Neither calculated nor measured, every value below is a machine-learned model's estimate of what the named method would find. Some random noise has been added.

Evaluating the relaxed adhesion energy (work per area to split the interface, minimized over which surface keeps the impurity) for a film of Ca (111) on Ti-terminated Ti2AlC (0001) with C at 1.71 monolayer coverage at the interface (remark: this method has passed no lab check, and failed one on pairs that react) with ML-r²SCAN+rVV10 gives 3.3 J m⁻².
Checked the ML-HSE pairing energy for neutral defects (positive if bound) for As on O's site next to N on O's site in HfO2 (Pca21) and got 1.10 eV.
Evaluating the binding energy (positive if bound) for neutral pair from neutral constituents for the Cu–W complex (Cu$_{i}$–W$_{Ge}$) in zinc-blende SiGe (ordered alloy structure) with ML-HSE gives about 2.6 eV.
Applied to an interstitial Na atom in the interfacial region of Re (hcp)/Si (001) (remark: an idealized interface), ML-r²SCAN gives the solute segregation energy (energy with the dopant at its preferred interface site less that with it in the semiconductor) as -1.5 eV.
Note that the ML-r²SCAN+rVV10 relaxed separation energy per unit area for a layer of Ti (0001) on a substrate of TeO2 (101) with 3.5e14 atoms/cm² of Ti sandwiched between them (remark: this method failed a lab check: a work of adhesion's change between two substrates) is 4.6 J m⁻².
Note on a Mn dopant on a Ge site neighboring a S dopant on a Si site in zincblende Si0.5Ge0.5 (alloy in an ordered configuration): E_bind (neutral defects, isolated defects minus complex) with ML-HSE is about 2.4 eV.
